# Output of a DFT surrogate for materials that may not exist (not simulated directly)

ML-r2SCAN+rVV10 shifted to the HSE06 gap run on GeS3SrTeTl2 (space group P1) finished: Δn (long-wavelength limit) = 0.214
ML-r2SCAN shifted to the HSE06 gap run on AlAsGaH4K (space group P3m1) finished: Δn (long-wavelength limit) = 0.200
ML-r2SCAN shifted to the HSE06 gap run on KAcO2 (space group R-3m) finished: Δn (long-wavelength limit) = 0.081
ML-r2SCAN shifted to the HSE06 gap run on Ag4ZrS4 (space group I-42m) finished: Δn (long-wavelength limit) = 0.047
ML-r2SCAN+rVV10 shifted to the HSE06 gap run on C12H30N8O6Pt (space group P-1) finished: Δn (long-wavelength limit) = 0.214
ML-r2SCAN shifted to the HSE06 gap run on K2UO4 (space group I4/mmm) finished: Δn (long-wavelength limit) = 0.0243
ML-r2SCAN+U shifted to the HSE06 gap run on GaMg2Nb2O8 (space group C2/c) finished: Δn (long-wavelength limit) = 0.44
ML-r2SCAN+U shifted to the HSE06 gap run on Sr4Mn3BeFe2O12 (space group Pnma) finished: Δn (long-wavelength limit) = 0.113